A machine-learned model estimated all of the following values to approximate the stated functional; they are not calculations or measurements. Some random noise has been added.

With exchange and correlation described by ML-estimated r2SCAN, the work of separation (relaxed separated slabs minus the joined interface, per unit area, with the impurity on its preferred side) for an interface holding F at an areal density of 8.4 nm^-2 between RuAl(110) and MgAl2O4(001) (spinel structure) (remark: not checked against measurements) is 0.4 J/m2.
Modelling the Ag(111)/Pd2Si(10-11) (Fe2P structure) junction incorporating Zr at a coverage of 0.17 ML (remark: not checked against measurements) with ML-estimated r2SCAN, one finds that the relaxed interfacial work of separation is 2.04 J/m².
System: NiAl(110) on aluminium diboride-type YB2(10-11) with H at 3/4 monolayer coverage trapped beneath the film (remark: this method has passed no lab check, and failed one on pairs that react); functional: ML-estimated r2SCAN+rVV10; relaxed work of separation (cost per unit area of detaching the film, with the impurity on the more favourable face): 1.0 J/m2.
Checked the ML-estimated r2SCAN+rVV10 relaxed work of separation (cost per unit area of detaching the film, with the impurity on the more favourable face) for Ni(111) on rhombohedral trifluoride-type AlF3(11-20) with O at an areal density of 13.0 nm^-2 trapped beneath the film (remark: this method failed a lab check: a work of adhesion's change between two substrates) and got 0.6 J/m².
The ML-estimated r2SCAN number for the work of adhesion (energy per area to part the interface into relaxed surfaces, leaving the impurity where the energy is lower) of the Cu(001)/TiSi-ended Mn5Si3-type Ti5Si3(0001) interface with a sheet density of 9.4e14 Mg atoms per cm² (remark: not checked against measurements) is 1.8 J/m2.
Using ML-estimated r2SCAN+rVV10, we find that the interfacial work of separation (both surfaces relaxed, impurity retained by the one that binds it more strongly) for the Sn(100)/β-silicon nitride-type Si3N4(0001) stack with a sheet density of 1.2e15 P atoms per cm² between the layers (remark: this method failed its lab check) is 0.90 J/m2.
The ML-estimated r2SCAN+rVV10 work of adhesion (energy per area to part the interface into relaxed surfaces, leaving the impurity where the energy is lower) for the RuAl(110)-on-HfO2(111) (baddeleyite structure) interface carrying 1/2 ML of Al (remark: this method failed a lab check: a work of adhesion's change between two substrates) is 1.82 J/m².
The separation energy per unit area (after relaxation, impurity kept on the side that minimizes the energy) for B-ended aluminium diboride-type NbB2(0001) coated with Pb(001), with 14.0 atoms of Cl per square nanometre at the boundary (remark: this method has passed no lab check, and failed one on pairs that react), according to ML-estimated r2SCAN+rVV10, is 0.78 J/m².
In ML-estimated r2SCAN, the impurity-modified work of separation associated with Cr(110) on CaF2(111) (fluorite structure) with 0.50 ML of Si trapped beneath the film (remark: not checked against measurements) is 0.22 J/m².
With exchange and correlation described by ML-estimated r2SCAN+rVV10, the relaxed separation work (lower of the values for leaving the impurity on the film or on the substrate) for TiN(001) on TiSi2(111) (C49 structure) with 2/3 ML of H between them (remark: this method has passed no lab check, and failed one on pairs that react) is about 0.63 J/m2.
The ML-estimated r2SCAN relaxed interfacial work of separation for K(110)/LaAlO3(11-20) (rhombohedral perovskite structure) with a sheet density of 4.9e14 Mg atoms per cm² between film and substrate (remark: not checked against measurements) is 0.57 J/m2.
Evaluating the work of separation for a film of Ir(111) on ReB2(10-10) (rhenium diboride structure) with a sheet density of 3.5e14 Zr atoms per cm² at the interface (remark: this method has passed no lab check, and failed one on pairs that react) with ML-estimated r2SCAN+rVV10 gives 4.55 J/m².
Method: ML-estimated r2SCAN+rVV10; property: relaxed work of separation (impurity left on the energetically preferred surface); structure: Cu(111) in contact with LaGaO3(100) (orthorhombic perovskite structure) across an interface containing F at a dose of 6.2e14 cm^-2 (remark: this method failed a lab check: a work of adhesion's change between two substrates); value: about 1.7 J/m².
For a system consisting of an interface holding P impurities at 1.3e15 cm⁻² between W(110) and B-ended CuAl2-type Mo2B(001) (remark: not checked against measurements), the ML-estimated r2SCAN relaxed work of separation (cost per unit area of detaching the film, with the impurity on the more favourable face) is about 1.6 J/m².
The relaxed work of separation for the K(110)/Ta2C(01-11) (anti-CdI2 structure) interface after the addition of H impurities at 9.0e14 cm⁻² (remark: this method has passed no lab check, and failed one on pairs that react), according to ML-estimated r2SCAN+rVV10, is about 1.2 J/m².
For scheelite-type HfGeO4(001) coated with Sn(100), with Mg at a dose of 6.4e14 cm^-2 at the boundary (remark: not checked against measurements), ML-estimated r2SCAN gives the relaxed separation energy per unit area as 1.11 J/m2.
